Estimates, from a fitted model

For each compound: ML-estimated band gap [eV]; ML-estimated Debye temperature [K]; ML-estimated bulk modulus B [GPa]; ML-estimated formation enthalpy [eV atom⁻¹]; ML-estimated atomic volume [Å³]
Ag0.75CuS4GeHgAu0.25: 1.35, 228, 67, -0.33, 21.2
La3FeGaS6.3Se0.7: 1.61, 265, 62, -1.9, 22.8
Dy4GaSbSe9: 1.48, 228, 60, -1.5, 24.5
BiPO3.98S0.02 [P21/c]: 3.85, 340, 86, -2.1, 13.11
AgSnSe4: 1.10, 176, 36.6, -0.24, 25.2
BaHg2Te3: 1.10, 136, 29.5, -0.79, 34.2
Ca2PrNbO6: 3.87, 470, 136, -3.4, 13.62
BaMnGe2O6: 3.19, 373, 84, -2.3, 14.18
Sb0.5In0.5SeI: 1.78, 139, 20.0, -0.41, 32.4
CsYCd0.95Zn0.05Se3: 2.52, 171, 25.2, -1.6, 31.0
Nd3O4: 4.20, 348, 136, -3.7, 15.72
Ge0.21Si0.79O2: 7.32, 520, 45.6, -2.9, 12.75
KTa0.74Nb0.26O3 [Pm-3m]: 3.34, 498, 173, -2.9, 12.83
Pr2CoPdI6O21: 2.05, 248, 45.7, -1.1, 15.44
ZnS0.92O0.08: 3.28, 341, 81, -1.1, 19.19
DySBr0.7Cl0.3 [Pmmn]: 3.50, 192, 27.3, -2.3, 28.1
KEuAgS3: 1.34, 207, 40.0, -1.3, 24.5
Mn0.1071Ni0.6069Bi0.195S: 0.66, 275, 75, -0.50, 17.35
SmHo2Co2HO7: 2.57, 394, 143, -2.7, 11.63
Bi1.88Tl0.12Se3: 0.50, 171, 41.0, -0.31, 28.4
Cs4PbS3: 2.54, 116, 14.6, -1.1, 39.6
Sm4S2.85O0.15N2 [C2/m]: 1.96, 276, 74, -2.2, 22.0
LaSeI: 2.93, 173, 35.2, -2.1, 34.1
CsHoTe2: 2.38, 164, 29.4, -1.6, 38.5
K2AgPS4: 2.79, 209, 23.0, -0.9, 25.5
Ga1.8Al0.2NiO4: 3.96, 561, 203, -2.1, 10.08
AuGeSb: 0.47, 207, 69, -0.09, 23.4
Sb0.8Ru1.2O3: 0.46, 368, 123, -1.2, 12.37
Ce3Te(ClO2)3: 2.95, 316, 86, -2.9, 17.20
As0.75P0.25: 0.26, 244, 34.0, -0.01, 21.5
Ge4Se3S: 1.27, 229, 37.3, -0.30, 22.2
SrAl2Se2S2: 4.35, 283, 39.7, -1.6, 24.8